Surrogate-model predictions

{"formula": "P-3m1 silicon ditelluride (10-10) deposited on Pnma yttrium fluoride (101)", "xc": "ML-r2SCAN+rVV10", "remark": "this method failed a lab check: work of separation", "work of separation [J m-2]": 0.21}
{"formula": "Cmcm zirconium monosilicide (010) deposited on I4/mmm Ba2ZnN2(001)", "xc": "ML-r2SCAN+rVV10", "remark": "this method failed a lab check: work of separation", "work of separation [J m-2]": 1.09}